ML estimates for real and hypothetical materials.

| Crystal | Symmetry | Case | Functional | Remark | Result |
|---|---|---|---|---|---|
| (010)-oriented ScAuAg surface | Cmcm | - | ML-r2SCAN meta-GGA | - | work function 4.15 eV |
| Rh15Pb2Ge13Si2As32 | P-4 | - | ML-HSE06 hybrid DFT | - | predicted band gap 0.00 eV |
| Ba2Au5Ag3 | Ibam | - | ML-r2SCAN meta-GGA | - | plasma frequency 3.40 eV |
| In8SbN7 | R-3c | - | ML-r2SCAN+rVV10 | - | mean linear thermal expansion at 300 K 5.9 ppm/K |
| Fe(110)/YF3(010) | - | - | ML-r2SCAN+rVV10 with HSE06 band edges | - | electron barrier 3.59 eV |
| CsRbSr2Mg2F10 | Cm | - | ML-r2SCAN+U+rVV10 | - | hole mass 11.6 m_e |
| amorphous Ti31Ag18Se29Te22 | - | - | ML-r2SCAN with HSE06's shift | a learned potential made the glass; this method failed a lab check | predicted Tauc gap 1.46 eV |
| MgY electrode on a-HfO2 | - | - | ML-r2SCAN meta-GGA | a learned potential made the glass | unrelaxed work of separation 2.94 J/m² |
| Sc3Ir2Pt | P4/mmm | - | ML-r2SCAN meta-GGA | - | plasma frequency 5.16 eV |
| Ni2FeIn3O8 | P21 | - | ML-r2SCAN+U, with HSE06's ε∞ | - | static dielectric constant 12.1 |
| (11-22)-oriented NiGeAsO6 surface | P-31c | - | ML-r2SCAN meta-GGA | - | adsorption energy of C by r2SCAN 3.13 eV |
| Sc7In14Bi2Ir | I4/mmm | - | ML-r2SCAN meta-GGA | - | formation energy -0.43 eV/atom |
| Ni2CrO2(BiO3) | Pbam | - | ML-HSE06 hybrid DFT | - | electronic permittivity 5.34 |
| cubic Mo3Ge(111) contact to trigonal GaAsO4(0001), lattice match 2 | - | - | ML-r2SCAN+rVV10 with HSE06 band edges | this method failed a lab check | electron barrier 0.68 eV |
| monolayer HfS2 on Ti2CCl2 | - | - | ML-r2SCAN+rVV10 with HSE06 band edges | this method failed a lab check | electron barrier 0.25 eV |
| Zn13Co3 | Amm2 | - | ML-r2SCAN meta-GGA | - | plasma frequency 3.87 eV |
| amorphous As63B37 oxynitride with 36% N | - | - | ML-r2SCAN+rVV10 | a learned potential made the glass | Young's modulus 65 GPa |
| 1L-ZrS3/Zn(10-10) | - | - | ML-r2SCAN+rVV10 | - | unrelaxed work of separation 0.38 J/m² |
| CuCdAuSiSe4 | I-4 | S_Si defect, under the most favorable growth conditions for the defect | ML-r2SCAN with HSE06 band edges | further charges may be stable | formation energy with Fermi level in mid gap 2.73 eV |
| monolayer MoSSe (Se side down) on Ta2Se | - | - | ML-r2SCAN+rVV10 | - | unrelaxed work of separation 0.34 J/m² |
| ZnMoO4 | Cmcm | - | ML-r2SCAN meta-GGA | - | static dielectric constant 9.3 |
| a-SbTeS (atomic ratio Sb:Te:S = 39:42:19) | - | - | ML-r2SCAN+rVV10 | a learned potential made the glass | density 5.39 g/cm³ |
| Zn6Mn5O15 | C2 | V_O defect | ML-r2SCAN with HSE06 band edges | further charges may be stable | transition level above valence band (+1/0) 1.34 eV |
| C3H | R-3m | - | ML-r2SCAN meta-GGA | - | electron effective mass 0.72 m_e |